Cs2SrMnBr6 (space group Cm) by ML-r2SCAN+U+rVV10 → effective mass of holes 4.6 m_e
Ca2SeS (space group Pmmn) by ML-r²SCAN → effective mass of holes 0.75 m_e
Fr2KSb (space group P4/nmm) by ML-r²SCAN → effective mass of holes 1.69 m_e
LuLaV2O8 (space group R-3) by ML-r²SCAN → effective mass of holes 3.9 m_e
K6CdO4 (space group P6_3mc) by ML-r²SCAN → effective mass of holes 12.3 m_e
CaLa2S2F4 (space group I4/mmm) by ML-r²SCAN → effective mass of holes 0.89 m_e
C5H11IN4O (space group C2/c) by ML-r2SCAN+rVV10 → effective mass of holes 6.7 m_e
Si12H6F4O2S2 (space group P2_1/c) by ML-r2SCAN+rVV10 → effective mass of holes 1.25 m_e
LiSmMo2O8 (space group P2/c) by ML-r²SCAN → effective mass of holes 3.6 m_e
CdBeS2 (space group Pc) by ML-r²SCAN → effective mass of holes 0.99 m_e
LaGdMg2Sb2O2 (space group P4mm) by ML-r²SCAN → effective mass of holes 0.38 m_e
Be4Te4Se3 (space group P6422) by ML-r2SCAN+rVV10 → effective mass of holes 0.54 m_e
Ge7H13Cl3HgN2 (space group Cc) by ML-r2SCAN+rVV10 → effective mass of holes 2.57 m_e
SmSc5N6 (space group C2/m) by ML-r²SCAN → effective mass of holes 0.48 m_e
RbSrCrF6 (space group Imma) by ML-r2SCAN+U → effective mass of holes 18.5 m_e
Ba3SrRu2O9 (space group C2/c) by ML-r²SCAN → effective mass of holes 9.4 m_e
H12C11N12 (space group C222_1) by ML-r2SCAN+rVV10 → effective mass of holes 9.9 m_e
Li3PO3Ga2 (space group Fmm2) by ML-r²SCAN → effective mass of holes 0.82 m_e
SrZnOTe (space group Cmcm) by ML-r²SCAN → effective mass of holes 0.47 m_e
copper tantalum telluride (Cu3TaTe4) (space group P-42m) by ML-r2SCAN+rVV10 → effective mass of holes 0.56 m_e
Sr2Ca4Br6O3 (space group P-6m2) by ML-r2SCAN, averaged at 300 K, over all directions → ⟨mh*⟩ 2.95 m_e
Mg2CdS3 (space group Fdd2) by ML-r2SCAN+rVV10 → effective mass of holes 1.60 m_e
Ca7Tl16PbSe2O14 (space group Pc) by ML-r²SCAN → effective mass of holes 1.13 m_e
NaMg3InSe5S (space group P-1) by ML-r2SCAN+rVV10 → effective mass of holes 1.40 m_e
LuScAl2O6 (space group P21/m) by ML-r²SCAN → effective mass of holes 2.27 m_e
FrK3Ag3P7 (space group R-3m) by ML-r2SCAN+rVV10 → effective mass of holes 0.71 m_e
Cs2LiLuCl6 (space group Fm-3m) by ML-r2SCAN+rVV10 → effective mass of holes 2.03 m_e
Cs2Ti9Ag14O26 (space group Pmmn) by ML-r2SCAN+U → effective mass of holes 3.3 m_e
Na2Zn2Fe3RuF16 (space group P-1) by ML-r2SCAN+U → effective mass of holes 27.5 m_e
NaSr2AcS4 (space group P2/m) by ML-r2SCAN+rVV10 → effective mass of holes 1.41 m_e
C4Au14Cl4P2Pd (space group P2_1/c) by ML-r2SCAN+rVV10 → effective mass of holes 0.97 m_e
W18CS35 (space group P3m1) by ML-r²SCAN → effective mass of holes 1.07 m_e